Properties predicted by machine learning for known or invented materials

Mn14V8Si7Se28O8 in C2 by ML-r²SCAN+rVV10 => predicted bandgap energy 0.62 eV
Ag2PdCl4 in Cmce by ML-r²SCAN+rVV10 (remark: without LO-TO splitting) => top zone-centre optical mode 329 cm-1
a-SiO2/a-HfO2 interface with In–Ta oxide interlayer (cation ratio 50:50) by ML-r2SCAN meta-GGA (remark: a learned potential made the glass; this method failed a lab check; the HfO2 is largely crystalline) => shift in threshold voltage -0.124 V
MgFe7Ge8Pt2 in P-1 by ML-r2SCAN meta-GGA => bulk modulus B 117 GPa
SiAs in Fm-3m by ML-DFT (PBEsol) => shear modulus 51 GPa
single-layer PtS2/Cd(10-10) by ML-r²SCAN+rVV10 => unrelaxed work of separation W_sep 0.51 J/m2
Ge39C41 in P-4 by ML-r2SCAN meta-GGA => shear modulus 162 GPa
Hf2VMn3 in R-3m by ML-r2SCAN meta-GGA => predicted bandgap energy 0.00 eV
amorphous silicon aluminum oxynitride (Al/(Si+Al) = 0.33, N/(N+O) = 0.68) by ML-r²SCAN with HSE06's shift (remark: a learned potential made the glass; this method failed a lab check) => predicted optical band gap Eg from the Tauc plot 4.86 eV
RbLaScSbO6 in R3c by ML-r2SCAN meta-GGA => isotopically pure average lattice thermal conductivity at 300 K (r2SCAN, BTE) 3.8 W/(m K)
Y5MgSe6 in C2/m by ML-r2SCAN meta-GGA => shear modulus 36.9 GPa
amorphous Ga14Ge5Te62Sb19 by an ML model of a learned potential => dens. 5.65 g/cm³